Estimates, from a fitted model

# ML-estimated C_33 [gigapascals]; ML-estimated Young's modulus E [GPa]; ML-estimated Debye temperature Θ_D [K]
F2 = 11, 9, 160
BaTb₄S₇ = 130, 90, 280
Zn0.99Mn0.01O = 210, 120, 420
La₄WS₈ = 110, 80, 260
hexagonal LaPdAl (P6̄2m) = 110, 74, 230
SrMgC₂O₆ = 100, 100, 490
SiO = 80, 80, 520
Sr₄OBr₅.₈₈Cl₀.₁₂ = 54, 38, 190
FeCoO₂ = 330, 150, 460
Zr₀.₉Pr₀.₁ = 130, 90, 240